{"formula": "Cs2Pb2Po(CO3)F2", "sg": "#187", "xc": "ML-DFT-HSE06", "estimated energy gap [eV]": 1.6}
{"formula": "CsPrS2", "sg": "#194", "case": "(10-13)-oriented surface", "xc": "ML-DFT-r2SCAN", "remark": "4f levels left out", "VBM depth below vacuum [eV]": 4.2}
{"formula": "TiTa2Si", "sg": "#63", "xc": "ML-DFT-r2SCAN", "resistivity ρ at 300 K [uOhm cm]": 45}
{"formula": "Sc2Ru4ZnSn", "sg": "R-3m", "xc": "ML-DFT-r2SCAN", "free-carrier plasma frequency [eV]": 4.1}
{"formula": "TcPt2", "sg": "#139", "xc": "ML-DFT-r2SCAN", "compression modulus [GPa]": 288}
{"formula": "interface of GaAs1−xPx (x = 0.6875) with aluminum arsenide grown on GaAs(001)", "xc": "ML-HSE06+SOC", "remark": "this method failed a lab check", "conduction-band offset (second layer minus the first layer) [eV]": -0.1}
{"formula": "amorphous Si0.91Ta0.09OxNy (N/(N+O) = 0.05)", "xc": "ML-DFT-r2SCAN", "remark": "a learned potential made the glass", "formation energy [eV/atom]": -2.8}
{"formula": "gold(110) (Fm-3m) on top of yttrium borate (100) (Cmcm), lattice match 2", "xc": "ML-r²SCAN+rVV10", "remark": "this method failed a lab check", "work of separation (WoS) [J/m²]": 1.0}
{"formula": "SbPSe3", "sg": "#12", "xc": "ML-r²SCAN+rVV10", "static εr": 42}
{"formula": "Fm-3m Ir(100) on Pnma GdGaO3(001)", "xc": "ML-r²SCAN+rVV10 with HSE06 band edges", "remark": "this method failed a lab check; 4f levels left out", "Schottky barrier Φn [eV]": 2.8}
{"formula": "Sc2MnSi3Pd3W4", "sg": "#65", "xc": "ML-DFT-r2SCAN", "rigidity modulus [GPa]": 93}
{"formula": "SnS2", "sg": "#122", "case": "neutral V_Sn center, Sn-rich growth conditions", "xc": "ML-r²SCAN+rVV10", "defect formation enthalpy ΔHf [eV]": 2.6}
{"formula": "Li2ScAlTe4", "sg": "#5", "case": "(210)-oriented surface", "xc": "ML-r²SCAN+rVV10", "surface energy γ [J/m²]": 0.5}
{"formula": "CdGa2Cl2Br2", "sg": "C2/m", "xc": "ML-r²SCAN+rVV10", "E_f [eV/atom]": -0.9}
{"formula": "interface of β-Al1.25In0.5Sc0.25O3 with β-(AlxGa1−x)2O3 (x = 0.375) grown on β-AlGaO3(−201)", "xc": "an ML model of a dielectric-dependent hybrid+SOC", "remark": "this method failed a lab check", "valence-band offset (first layer minus the second layer) [eV]": 0.2}
{"formula": "C10H18I2O4Sn", "sg": "#15", "xc": "ML-r²SCAN+rVV10", "effective mass (holes) [m_0]": 5}
{"formula": "LiScTeS", "sg": "#156", "xc": "ML-DFT-r2SCAN", "E_f [eV/atom]": -1.7}
{"formula": "CsLi2Br2Cl", "sg": "#63", "xc": "ML-r²SCAN+rVV10", "effective mass (holes) [m_0]": 2.2}
{"formula": "CsTaGe3O9", "sg": "#188", "xc": "ML-DFT-r2SCAN", "effective mass (holes) [m_0]": 4}
{"formula": "Hf5Zr3PCN4", "sg": "#8", "xc": "ML-r²SCAN, quasi-harmonic to first order", "mean linear thermal expansion coefficient at 300 K from r2SCAN [10⁻⁶/K]": 6}
{"formula": "LiLa4Zn3", "sg": "#139", "case": "(102)-oriented surface", "xc": "ML-DFT-r2SCAN", "work function φ [eV]": 2.9}
{"formula": "Ca3ZnSn2O2", "sg": "#221", "case": "(100)-oriented surface", "xc": "ML-BEEF-vdW, on RPBE's structures", "S adsorption energy (BEEF-vdW) [eV]": -1.8}
{"formula": "Rb2MgGeO4", "sg": "#31", "xc": "ML-r²SCANh", "remark": "without LO-TO splitting", "maximum zone-center phonon frequency (no LO-TO splitting) [cm⁻¹]": 803}
{"formula": "Hg3Cd3Sn2S8", "sg": "R3m", "xc": "ML-r²SCAN+rVV10", "compression modulus [GPa]": 49}